# Learned estimates of DFT results for possibly hypothetical materials (not simulated directly)

At the ML-r2SCAN level, Mo2Pd2Ru2Pt2O15 [#8] shows an electron-phonon resistivity at 300 K of 64 μΩ·cm. According to ML-r2SCAN, SrAl2Si2 [#62] has an electron-phonon resistivity at 300 K of 82 μΩ·cm.